Neural-network predictions for known or invented materials (not calculations):

ML-r²SCAN+rVV10 run on Y₁₂Bi₈Ir₃Rh (P2₁/m) finished: μ0M = 0.013 T
ML-r²SCAN+U run on K₃Li₆Pu₃VCl₂₄ (R3) finished: μ0M = 0.122 T
ML-r2SCAN run on Ni₂PtTi (I4̄m2) finished: μ0M = 0.089 T
ML-r²SCAN+U+rVV10 run on CsScVBr₆ (P312) finished: μ0M = 0.121 T
ML-r2SCAN run on TlSr2La2Cu2O9 (Fmm2) finished: μ0M = 0.006 T
ML-r2SCAN run on NiPt5Al2 (Pbam) finished: μ0M = 0.123 T
ML-r²SCAN+rVV10 run on Ta₂NiO₄S₂ (P2₁/c) finished: μ0M = 0.003 T
ML-r²SCAN+rVV10 run on Ca₃Sr₂Co₆ (R3̄m) finished: μ0M = 0.307 T